Formula  Symmetry  Theory  Volume-normalised absorption cross-section of a small spherical particle in water over 700–1350 nm [μm²/μm³]
Sc<sub>2</sub>NpTe<sub>4</sub>  C2/m  ML-r2SCAN+rVV10  5.61
Mg2Ti9Mn12ZnMo3  P3m1  ML-DFT (r2SCAN)  4.04
Al3ZrN4  Cmmm  ML-DFT (r2SCAN)  26.7
Sc<sub>6</sub>NiHf<sub>2</sub>  P-62m  ML-DFT (r2SCAN)  5.59
As  Cmcm  ML-DFT (r2SCAN)  1.91
Y5Ga6  P4/nmm  ML-DFT (r2SCAN)  5.28
Mg<sub>7</sub>Zr<sub>2</sub>Zn  P6<sub>3</sub>/mmc  ML-DFT (r2SCAN)  4.38
WRhGe  Pnma  ML-DFT (r2SCAN)  3.53